Task: estimate the ML-r2SCAN result for amorphous Ge42As25Se33 (remark: a learned potential made the glass).
Answer: static relative permittivity 19

Task: estimate the ML-r2SCAN with hybrid band edges result for amorphous La0.6Al0.4O1.09N0.27 in contact with Ge7Sn (remark: a learned potential made the glass; this method failed a lab check).
Answer: conduction band discontinuity (La0.6Al0.4O1.09N0.27 relative to Ge7Sn) 2.7 eV